At the ML-r2SCAN+rVV10 level, the (0001) surface of TiNbN2 (R-3m) shows a work function Φ of 4.20 eV.
According to ML-DFT-r2SCAN, Cu4Pt2Ir2La3 (#71) has a plasma frequency of 2.96 eV.
At the ML-r2SCAN+rVV10 level, C32H22NiF2N6S4 (#12) shows a formation energy of -0.03 eV per atom.
According to ML-r2SCAN+rVV10, Na(110) on IrO2(100) (rutile structure) (remark: this method failed a lab check) has a separation work of 2.58 J m⁻².
According to ML-DFT-r2SCAN, AuOF (R-3m) (remark: without LO-TO splitting) has a highest Γ-point phonon frequency of 664 1/cm.
According to ML-r2SCAN+U, N2O4 (#204) (remark: without LO-TO splitting) has a highest Γ-point phonon frequency of 1790 1/cm.
According to ML-r2SCAN+rVV10 with HSE06 band edges, the ML SnS/AuIn2(111) interface (remark: this method failed a lab check) has an n-SBH of 0.83 eV.
According to an ML model of a dielectric-dependent hybrid + spin-orbit coupling, β-Al0.25In0.25Ga1.5O3/β-AlGaO3 on β-Al1.25Ga0.75O3(001) (remark: this method failed a lab check) has a CBM of β-AlGaO3 relative to β-Al0.25In0.25Ga1.5O3 of 1.07 eV.
According to ML-DFT-r2SCAN, Al3FeY12 (#65) has a formation energy of -0.11 eV per atom.
At the ML-r2SCAN+rVV10 with HSE06 band edges level, CaSnO3(01-12) [R-3] on a Cu2CdGeSe4(001) [I-42m] substrate shows a VBM of CaSnO3 relative to Cu2CdGeSe4 of -2.48 eV.
According to ML-r2SCAN+rVV10, a (001)-oriented Cr2LiO2 surface (#62) has an ionization energy of 3.14 eV.
According to ML-HSE06 + spin-orbit coupling, the junction between Zn0.5625Cd0.4375S0.25Te0.75 and ZnTe grown on InAs0.9375Sb0.0625(110) (remark: this method failed a lab check) has a VBM of Zn0.5625Cd0.4375S0.25Te0.75 relative to ZnTe of -0.18 eV.
According to ML-r2SCAN+rVV10 with HSE06 band edges, Fm-3m Xe(100) on P63/mmc MoTe2(0001) has a VBM of Xe relative to MoTe2 of -3.04 eV.
At the ML-DFT-HSE06 level, Pm on Ag's site in AgNO3 (R3c) (remark: further charges may be stable; 4f levels left out) shows a (+1/0) charge transition level above the VBM of 2.47 eV.
According to ML-r2SCAN+rVV10, CaCdSbI (R-3m) has an effective mass of a hole (m*h) of 0.70 m₀.
At the ML-DFT-r2SCAN level, non-crystalline 48ZrO2-41TiO2-11BaO (mol%) (remark: a learned potential made the glass) shows a DC dielectric constant of 23.1.